Ta₂C(0001) [P3̄m1]/LiH(100) [Fm3̄m] contact by ML-r²SCAN+rVV10 with HSE06 band edges (remark: this method failed a lab check) => electron barrier height 0.45 eV